Approximate values from a learned model for known or invented materials.

ML-r2SCAN+rVV10 with HSE06 band edges run on tetragonal InGaSb₂ (112) [zincblende (110)]/monoclinic Lu₂SiO₅ (10-1) heterojunction finished: ΔE_v (InGaSb₂ relative to Lu₂SiO₅) = 3.98 eV